Surrogate-model predictions

At the estimated HSE06 level, the 1NN complex of substitutional Zn on the Ga site with Ca at a site normally held by Ga in crystalline InGaZnO4, with Ga and Zn ordered in rows shows a binding energy of the pair in charge state -2 of -0.42 eV.